Estimates, from a fitted model

# ML-estimated electron affinity [eV]; ML-estimated Debye temperature [K]; ML-estimated static dielectric constant; ML-estimated atomic volume [Å³]; ML-estimated polycrystalline Young's modulus [GPa]
Si2H3Br11 = 2.3, 120, 3.9, 30.1, 10
NaBr0.94Cl0.06 = 0.9, 220, 6.3, 26.6, 29
Sn0.8H5Pb0.2CN2Cl3 (space group #38) = 3.6, 200, 7.9, 15.53, 16
RbTl = 1.8, 110, 16, 40.5, 16
sodium titanium gallium selenide (Na3TiGaSe5) = 3.7, 210, 15, 24.1, 34
K3Al2I5Cl12 = 4.0, 130, 5.3, 32.9, 12
strontium magnesium arsenide (SrMg2As2) = 2.1, 350, 13, 25.0, 90
Te0.99Se0.01 = 4.7, 150, 40, 34.0, 43
Ag2LiTaS4 = 3.8, 170, 5.2, 25.2, 24
lithium iron selenide (LiFeSe2) = 4.8, 220, 14, 21.6, 34
cobalt chloride (CoCl3) = 5.9, 230, 5.4, 21.5, 35
aluminum lead fluoride (AlPb3F9) = 2.1, 240, 28, 14.49, 59
K2PtC4N4F2 = 2.3, 200, 5.6, 17.91, 19
Ca3Mn2Te2S3 = 2.9, 260, 14, 24.9, 65
intermetallic CsCu = 1.7, 97, 8.0, 41.7, 11
calcium copper tin selenide (CaCu2SnSe4) (space group #144) = 4.0, 210, 12, 24.6, 47
TeS2 (space group P63/mmc) = 4.3, 180, 19, 25.9, 31
P2H18Ca6BrN = 1.7, 430, 9, 11.91, 56
CaSb2GeTe4Se = 4.3, 190, 120, 29.8, 46
Dy3BiI12 = 3.4, 110, 8.0, 42.2, 20
Cs3P (space group Fm-3m) = 0.53, 110, 14, 42.7, 14
KCl0.96Br0.04 = 0.68, 230, 4.8, 31.4, 23
Li2AsF7 = 3.9, 350, 5.9, 11.31, 45
CaCu2GeS4 = 3.2, 310, 10, 20.1, 67
Ca2NCl (space group R-3m) = 1.7, 440, 12, 19.11, 110
silver tin lead sulfide (Ag2SnPbS4) = 4.1, 170, 27, 23.1, 37
Cs3Gd2F9 = 0.37, 210, 7.3, 20.3, 39